VY<sub>3</sub>O<sub>7</sub> [Amm2], at T = 300 K; ML-DFT (r2SCAN); frequency below which heat is carried (50%) 66.2 cm-1